Machine-learning estimates, not calculations

orthorhombic TaB(001) on top of hexagonal La10Si8O3(10-10) by ML-r2SCAN+rVV10 → interface separation energy 2.97 J/m²
trigonal MgBr2(0001) on top of rhombohedral GeTe(11-20) by ML-r2SCAN+rVV10 → interface separation energy 0.2 J/m²
cubic Mo3Si(110) on top of trigonal MgBr2(0001) by ML-r2SCAN+rVV10 (remark: this method failed a lab check: work of separation) → interface separation energy 0.58 J/m²
P41212 Ti5Si4(100) on Fm-3m Co2FeAl(111) by ML-r2SCAN+rVV10 → interface separation energy 4.7 J/m²
P6/mmm BaAg5(10-10) on C2/m SrBi2O4(100) by ML-r2SCAN+rVV10 (remark: this method failed a lab check: work of separation) → interface separation energy 0.66 J/m²
orthorhombic Ta3S2(010) on top of cubic GeTe(111) by ML-r2SCAN+rVV10 (remark: this method failed a lab check: work of separation) → interface separation energy 0.37 J/m²
OsO2(110) (rutile type)/Ce(001) interface by ML-r2SCAN+rVV10 (remark: this method has passed no lab check, and failed one on pairs that react) → work of interfacial separation per unit area 5.34 J/m²
orthorhombic KNbO3(100) on top of tetragonal NdSF(001) by ML-r2SCAN+rVV10 → interface separation energy 0.51 J/m²